Machine-learning estimates, not calculations

When beryllium oxide (0001)A (P6₃mc) on palladium tetrafluoride (010) (Fdd2) is calculated with ML-predicted r2SCAN+rVV10, the ideal work of separation (W_sep) is 2.77 J/m2.
We ran ML-predicted r2SCAN+rVV10 on dicalcium stannide (001) (Pnma) on magnesium telluride (112̄0) (P6₃mc) and found that its ideal work of separation (W_sep) is 0.77 J/m2.